Crystal & Space group & Method & Formation energy [eV per atom] \\
\hline
intermetallic Ta$_{2}$Nb$_{5}$Pd & I4/mmm, #139 & ML-r2SCAN & -0.07 \\